Surrogate-model predictions

{"formula": "ferroelectric orthorhombic HfO₂", "case": "Al–Si complex (Al_{Hf}–Si_{O})", "xc": "ML-DFT-HSE06", "complex binding energy (Fermi level at the host's own trapped hole's level, isolated defects minus complex) [eV]": 2.33}